Please note that all values here are machine-learned estimates of the indicated method's results, not actual calculations or measurements. Some random noise has been added.

For a film of Nb(110) on MoO₂(010) with 0.95 ML of chlorine at the interface (remark: this method has passed no lab check, and failed one on pairs that react), we find the ML-predicted r2SCAN+rVV10 work of separation after relaxation to be about 0.7 J/m².
The relaxed work of adhesion obtained with ML-predicted r2SCAN+rVV10 for the Cu(111)/corundum-structured Al₂O₃(11-20) boundary decorated with 0.21 ML of manganese (remark: this method failed a lab check: a work of adhesion's change between two substrates) is 1.2 J/m².
Estimated interfacial segregation energy (energy at the preferred interface site, taking the semiconductor interior as zero) for nitrogen on the Si sublattice at the interface between HfO₂ and Si(100) (remark: an idealized interface; a learned potential made the glass) (ML-predicted r²SCAN): about -1.68 eV.
Within the ML-predicted r²SCAN approximation, the relaxed separation energy per unit area for WB(112) covered first with 1/3 ML of sulfur and then with NiAl(110) (remark: not checked against measurements) takes the value 0.8 J/m².
If ML-predicted HSE is used for a vacant site bordered by three Al in substitutional positions in diamond-cubic Ge (Fd-3m) (remark: all defects neutral), the resulting cumulative binding energy is 1.6 eV.
Going by ML-predicted HSE, the pair binding energy (neutral defects, isolated defects minus complex) for the Au–Au complex (AuSi–AuSi) in Si-I should be about 1.06 eV.
The pair binding energy (positive means attraction) for neutral defects obtained with ML-predicted HSE for an O–Cr defect pair (Oᵢ–Crᵢ) in boron nitride (BN) (F4̄3m) is 4.1 eV.
We consider Pt(111) on tetragonal zirconia-structured HfO₂(101) with 11.1 oxygen atoms per square nanometre between them (remark: this method failed a lab check: a work of adhesion's change between two substrates), for which the ML-predicted r2SCAN+rVV10 work of separation is 0.7 J/m².
If ML-predicted r²SCAN is used for an interstitial iron atom where Mo₃Ge meets Ge(100) (remark: an idealized interface), the resulting segregation energy per dopant atom is -3.3 eV.
Turning to Mn_i-Re_Ga in CuAu-I ordered In0.5Ga0.5As (P-4m2, an ordered alloy), the ML-predicted HSE Eb (neutral defects, positive means attraction) amounts to about 1.2 eV.
The ML-predicted HSE number for the association energy (positive if bound) for neutral pair from neutral constituents of the V$_{O}$-N$_{O}$ associate in monoclinic HfZrO$_4$ (Pc, monoclinic, ordered alloy) is 3.4 eV.
[ML-predicted HSE] The binding energy (isolated defects minus complex) for neutral pair from neutral constituents for a nearest-neighbor O_{Si}–N_{i} pair in zinc blende SiGe (an ordered alloy) is 1.7 eV.
